Estimates, from a fitted model

# ML-estimated Poisson's ratio ν; ML-estimated formation energy [eV/atom]; ML-estimated Hill shear modulus [GPa]; ML-estimated thermal conductivity κ [W/(m K)]
CdSnBr4 is 0.31 -0.92 8.6 0.493
TaNb0.08V1.92 is 0.37 -0.11 50 13.1
Ti2IrS is 0.30 -1.11 79 8.4
Si2NiIr is 0.30 -0.57 95 17.0
NaSr2AlGe2 (Cmce, No. 64) is 0.21 -0.54 25.8 1.22
Al0.8Co6.32W0.792Mo0.088 is 0.29 -0.09 100 19.3
Mn0.04Fe0.96 is 0.29 0.02 81 49.6
KAuSe2O8 is 0.26 -0.85 15.6 2.31
Hf3Si0.56Ge0.44C2 is 0.22 -0.98 128 22.3
Mn2InB2 is 0.21 -0.24 81 10.8
SrGd2Co2O7 is 0.28 -2.69 80 3.12
Sr3Mn4Fe2Sb4As2 is 0.26 -0.60 27.7 2.41
Al0.8Co6.12Ca0.2Mn0.88 (Pm-3m) is 0.29 -0.12 75 24.9
Br2O5 is 0.24 0.03 11.4 2.19